Surrogate-model predictions

A nearest-neighbor pair of W on the Hf site and Mg replacing a Hf atom in o-HfO2 [Pca21] was studied in surrogate HSE06, where its binding energy (attraction positive) for Mg_Hf(-2) + W_Hf(0) → Mg_Hf–W_Hf(-2) equals 0.09 eV.
Within ML-HSE06, Ca occupying one Al site next to the C-on-O substitution in theta-Al2O3 [C2/m] is found to have a binding energy of the complex formed via C_O(+4) + Ca_Al(+1) → C_O–Ca_Al(+5) of 3.54 eV.
One Ti atom in place of a host Be atom immediately neighbouring an extra Ni atom between lattice sites in bromellite (BeO) was studied in ML-HSE06, where its fixed-charge binding energy for Ti_Be(0) + Ni_i(0) → Ti_Be–Ni_i(0) equals 1.08 eV.
Within surrogate HSE06, As on O's site next to Re on Hf's site in HfSiO4 [I41/amd] is found to have a complex binding energy, As_O(-1) + Re_Hf(-2) → As_O–Re_Hf(-3) of 0.64 eV.
Within ML-estimated HSE06, the Fe_i defect directly beside the Cl-on-C substitution in 4H-SiC [P63mc] is found to have an association energy for Cl_C(+1) + Fe_i(0) → Cl_C–Fe_i(+1) of 0.87 eV.
Within estimated HSE06, the Pd_C-Zn_C pair in C [Fd-3m] is found to have an energy gain upon Pd_C(0) + Zn_C(-2) → Pd_C–Zn_C(-2) of 2.14 eV.
Within ML-HSE06, the Zr-on-Al substitution and the Fe interstitial on neighbouring sites in wurtzite AlN is found to have a binding energy of the 0 complex of 0.84 eV.
The first-neighbour pair formed by C occupying one N site and the Na_i defect in h-BN [P63/mmc] was studied in ML-estimated HSE06, where its binding energy of the complex formed via C_N(-1) + Na_i(+1) → C_N–Na_i(0) equals 1.63 eV.